InAl3P4 (P-43m) by ML-r²SCAN and r²SCAN+rVV10 -> frequency of the highest polar LO mode 476 cm⁻¹
Mg2CdTe3 (magnesium cadmium telluride) (Cc, #9) by ML-r²SCAN+rVV10 and r²SCAN -> frequency of the highest polar LO mode 281 cm⁻¹
SrTaVO6 (P3) by ML-r2SCAN meta-GGA -> frequency of the highest polar LO mode 823 cm⁻¹
Mg2Hf3O8 (magnesium hafnium oxide) (P4332, #212) by ML-r2SCAN meta-GGA -> frequency of the highest polar LO mode 728 cm⁻¹
BaCoV2O7 (P21/c) by ML-r2SCAN meta-GGA -> frequency of the highest polar LO mode 968 cm⁻¹
CaAl2O(BO3)2 (R-3c) by ML-r2SCAN meta-GGA -> frequency of the highest polar LO mode 1485 cm⁻¹
Ba4SnP2F8 (Amm2) by ML-r2SCAN meta-GGA -> frequency of the highest polar LO mode 515 cm⁻¹
PtAs2S6 (C2) by ML-r²SCAN+rVV10 and r²SCAN -> frequency of the highest polar LO mode 419 cm⁻¹
Co2SiNiIr2F18 (Cc, #9) by ML-r²SCAN+U and HSE06 -> frequency of the highest polar LO mode 798 cm⁻¹
IrGaSiO5 (Pnnm, #58) by ML-r²SCAN+U and HSE06 -> frequency of the highest polar LO mode 1060 cm⁻¹
Ba2GaNpO6 (barium gallium neptunium oxide) (I4/mmm, #139) by ML-r²SCAN and HSE06 -> frequency of the highest polar LO mode 702 cm⁻¹
Sm3O3(PO4) (C2/m) by ML-r²SCAN+U and HSE06 -> frequency of the highest polar LO mode 1126 cm⁻¹
Mg3Sb2O (Pbam, #55) by ML-r²SCAN and r²SCAN+rVV10 -> frequency of the highest polar LO mode 494 cm⁻¹
CoRuF6 (cobalt ruthenium fluoride) (R-3, #148) by ML-r²SCAN+U and HSE06 -> frequency of the highest polar LO mode 673 cm⁻¹
Al3AsP2 (P31m, #157) by ML-r²SCAN and r²SCAN+rVV10 -> frequency of the highest polar LO mode 481 cm⁻¹
LaYScAlO6 (P-1, #2) by ML-r2SCAN meta-GGA -> frequency of the highest polar LO mode 729 cm⁻¹